{"compound": "a-Ho0.5Zr0.5O0.7N0.7/Si gate stack", "method": "ML-r2SCAN with hybrid band edges", "remark": "a learned potential made the glass; this method failed a lab check; 4f levels left out", "CBO (insulator relative to the semiconductor) [eV]": 0.77}
{"compound": "Mg22Zr7Ni4O37", "space_group": "P-3m1", "method": "ML-r2SCAN+U", "bulk modulus [GPa]": 159}
{"compound": "YPd3 on GaN(10-10)", "method": "ML-r2SCAN", "specific interfacial energy [J/m2]": 0.93}
{"compound": "Ca2GeS4", "space_group": "Fddd", "method": "ML-r2SCAN+rVV10", "bulk modulus [GPa]": 46.9}